Estimates for ideal, clean interfaces

Q: What does ML-r²SCAN+rVV10 give for Bi2SiO5(110) [Cmc2_1] grown on Ca3WO6(010) [P2_1/c]?
A: The work per unit area to separate the interface into two free surfaces is 1.42 J m⁻².

Q: What does ML-r²SCAN+rVV10 give for TaO2(110) [P4_2/mnm] grown on NdPdBi(100) [F-43m] (remark: this method failed a lab check: work of separation)?
A: The work per unit area to separate the interface into two free surfaces is 1.58 J m⁻².